## triclinic silver vanadium lanthanum selenide AgVLa2Se6 (P1, #1)
ML-r2SCAN+rVV10 results
average speed of sound: 1.84 km s⁻¹

## Ta2NbCo9 (R-3m)
ML-r2SCAN results
bare conduction-electron plasma energy Ep: 2.87 eV

## orthorhombic intermetallic Cu3AgAu4 (Pmma, #51)
ML-r2SCAN results
absorption cross section per unit volume of a small sphere in water from 700 to 1350 nm: 1.60 μm²/μm³

## monoclinic RaHf(PO4)2 (P2, #3)
ML-r2SCAN, of the electrons alone, at long wavelengths results
birefringence: 0.038

## triclinic UH3MoPO5 (P-1, #2)
ML-r2SCAN+rVV10 results
mdh*: 11.0 m₀

## Fe3Pd5 (Cmmm)
ML-r2SCAN results
absorption cross section per unit volume of a small sphere in water from 400 to 700 nm: 13.6 μm²/μm³

## orthorhombic SrSiN2 (Cmce, #64), P(Si)
ML-HSE06 results
remark: further charges may be stable
(+/0) thermodynamic transition level below the conduction band edge: 0.46 eV

## PaH3CSO5 (P-1)
ML-r2SCAN+rVV10 results
second-order elastic constant C44: 17.6 GPa